Estimates, from a fitted model

# ML-estimated dielectric constant; ML-estimated compression modulus [GPa]; ML-estimated highest phonon frequency [cm^-1]; ML-estimated Young's modulus E [gigapascals]; ML-estimated E_g [eV]
Rb0.4Li0.1InO2 11.5 98 670 106 3.1
Ti0.22Sn0.78PbO3 150 106 770 128 3.4
Rb2GeI6O18 10.4 27.3 836 42.1 3.9
ErTaTiS6 42.8 49.9 403 68 0.72
Li2CaV4O12 8.9 49.5 1002 71 2.8
Ba3La2O6 33.7 78 495 93 4.5
La2ScCo0.98Cd0.02O6 23.8 167 709 206 2.0
K4TaI3O15 8.2 30.0 852 40.2 3.4
Sr5Ta3.83Nb0.17O15 35.1 130 903 170 4.3
Sr5V4O15 10.3 66 919 86 3.3
LaTaTeO6 20.1 92 857 106 4.1
OsMnS4 16.0 81 445 123 1.2
Sr4InGa3O10 12.3 107 755 127 4.1
AgIn0.25Sc0.75O2 11.6 137 649 110 3.4
CaYAlS4 11.6 55 450 70 3.5
Cd3Si3BN7 10.9 180 1139 237 3.4
Li0.98Ag0.02I (#186) 6.2 16.5 274 16.8 5.6
Dy4Ca2Ba4Si9O30 9.7 98 1048 119 6.5
AgTa0.62Nb0.38O3 402 157 804 180 2.9
Ba5Nb2Sb0.01Ta1.99O15 31.5 120 859 169 3.8
Ta2Ca4O9 15.0 127 802 176 4.8
Mn3CdSnI10 10.0 18.4 185 22.4 2.9
Ca4Ta7Au3O26 23.4 138 863 166 2.8
NaNdV5GaO16 10.5 71 1005 77 2.7